Estimates, from a fitted model

# ML-estimated bandgap [electronvolts]
NaBi5PbO9: 2.64
Ca0.8Sr0.2ZnAsHO5: 4.56
magnesium metastannate: 4.58
Ba6Ga2GeSe11: 2.11
Pt3Al2Se6: 1.30
BeLa2Te4: 1.09
Rb2Zr3ZnS8: 2.07
BaCu10Ge2Se6S4: 1.39